{"compound": "Ni₃Zn/amorphous SiO₂", "method": "ML-r²SCAN", "remark": "a learned potential made the glass", "unrelaxed work of separation [J/m²]": 0.55}
{"compound": "Ag₃Re/amorphous SiO₂", "method": "ML-r²SCAN", "remark": "a learned potential made the glass", "unrelaxed work of separation [J/m²]": 0.19}
{"compound": "Ir₃Os/amorphous SiO₂", "method": "ML-r²SCAN", "remark": "a learned potential made the glass", "unrelaxed work of separation [J/m²]": 0.61}
{"compound": "crystalline TiWC₂/amorphous ZrO₂, with 4.5 O/nm² at the interface", "method": "ML-r²SCAN", "remark": "a learned potential made the glass", "unrelaxed work of separation [J/m²]": 3.48}